RT ML-estimated fundamental band gap of barium thioaluminate: 4.4 electron-volts

Just to confirm, the room-temperature ML-estimated thermal conductivity of RbZn2Cl5 (space group I4/mcm) is 0.81 W/(m K).